| crystal | symmetry | theory | states at Fermi level with spin-orbit coupling [per eV per atom] |
|---|---|---|---|
| hexagonal Ca$_{6}$RhZn$_{2}$ | P$\bar{6}$2m, No. 189 | ML-r²SCAN+rVV10 | 0.603 |